formula	method	remark	work of separation W_sep [J m⁻²]
Fm-3m Co2FeAl(100) on Fd-3m Si(100)	ML-r²SCAN+rVV10	this method failed a lab check	4.6
Zn2SnO4(100) (Imma) [spinel (110)] covered by MgI2(0001) (P-3m1)	ML-r²SCAN+rVV10	this method failed a lab check	0.3
Ta(110) (Im-3m) covered by ScPt3(100) (Pm-3m), coincidence cell 2	ML-r²SCAN+rVV10	this method failed a lab check	5.7
Pm-3m ScPt3(100) on C2/c Ta2O5(100)	ML-r²SCAN+rVV10	this method failed a lab check	1.8
CaNb2O6(100) (Pbcn) covered by Co2FeGa(110) (Fm-3m)	ML-r²SCAN+rVV10	this method failed a lab check	0.6
Cmcm Sr2Ta2O7(010) on Pnma LaYO3(100)	ML-r²SCAN+rVV10	this method failed a lab check	1.2
NiS(02-21) (R3m) covered by LaCu2(0001) (P6/mmm)	ML-r²SCAN+rVV10	this method failed a lab check	3.0
SrAgP(0001) (P6_3/mmc) covered by AlInAs2(001) (P-4m2) [zincblende (100)]	ML-r²SCAN+rVV10	this method failed a lab check	1.3
F-43m CdS(100) on P-3m1 CaZn2P2(0001)	ML-r²SCAN+rVV10	this method failed a lab check	0.8
Nb3Pt(110) (Pm-3n) covered by HfS2(0001) (P-3m1)	ML-r²SCAN+rVV10	this method failed a lab check	2.1
La2O3(0001) (P-3m1) covered by GaSb(111)A (F-43m)	ML-r²SCAN+rVV10	this method failed a lab check	0.9
SrZnF4(112) (I4_1/a) covered by CaS(100) (Fm-3m)	ML-r²SCAN+rVV10	this method failed a lab check	1.0